Learned estimates of DFT results for materials that may not exist.

[ML-DFT-r2SCAN] Cu3Pt2Pd [P4/mmm]: plasma energy = 6.41 eV